Within ML-r²SCAN+rVV10 and r²SCAN, MgSrZnAsP [Cmc21] is found to have a highest longitudinal piezoelectric coefficient g of 120 mV m/N.

HfNi4Sb12Rh7 [P63/mcm] was studied in ML-r²SCAN+rVV10, where its spectral reflectance R(λ) at 450 nm equals 48 %.

Within ML-r2SCAN meta-GGA, ScZn4Ni5 [I4/mmm] is found to have a K/G of 3.0.

Within ML-r²SCAN+rVV10, Ir7H17NaO10 [P21] is found to have a hole density-of-states effective mass of 7 mₑ.

Within ML-r2SCAN meta-GGA, NaBa3Bi2In2O12 [R-3m] is found to have a mass per unit volume of 7.2 g/cm^3.

Within ML-r2SCAN meta-GGA, Sb2C2O7 [C2/m] is found to have a ΘD of 292 K.

ZnAsN [P4212] was studied in ML-r2SCAN meta-GGA, where its refractive index equals 2.9.

Co6CuNi [P4/mmm] was studied in ML-r2SCAN meta-GGA, where its cohesion energy equals 4.5 eV per atom.

Within ML-r2SCAN meta-GGA, Al3PdHf2 [P4mm] is found to have a mass per unit volume of 8.7 g/cm^3.

Within ML-r2SCAN meta-GGA, IrRu2Si2 [P4/mbm] is found to have a Poisson's coefficient ν of 0.32.

SiC(110) [F-43m] on Cu2ZnSiTe4(001) was studied in ML-r²SCAN+rVV10, where its d_min (film–substrate) equals 1.9 Å.

Bi2PbO5 [C2/c] was studied in ML-r²SCAN+rVV10 shifted to the HSE06 gap, where its n at 589 nm equals 2.7.

CoMnCaAs2 [Cm] was studied in ML-r2SCAN meta-GGA, where its vt equals 2.1 km/s.

Within ML-r²SCAN+rVV10, ZnNaAs [P63/mmc] is found to have a F_vib(600 K) of -178 meV atom⁻¹.

Zn6Nb6Ti [Immm] was studied in ML-r2SCAN meta-GGA, where its vF,rms equals 2.8 ×10⁵ m/s.

CsHg2Br5 [P21/m] was studied in ML-r²SCAN+rVV10, where its predicted band gap volume deformation potential equals 1.4 eV.